Estimates, from a fitted model

Each compound, then its ML-estimated optical refractive index
SrH₄SO₆ is 1.5
Ba₀.₂₈₈Sr₀.₃₃Ca₀.₃₅Pb₀.₀₃₂F₂ is 1.5
Fe₁.₀₅Mn₀.₀₀₉₈Co₀.₀₀₀₂Ge₀.₉₆H₆O₆ is 1.7
Zn₀.₉Hg₀.₁S is 2.3
Ca₂GeP₄H₂F₃₀ is 1.3
Zn0.9367Cd0.0493Te0.755Sb0.259 is 3.0
SiPbS3 is 2.6
Ba0.33Mn0.4599Fe0.0811Sr0.129F2 is 1.5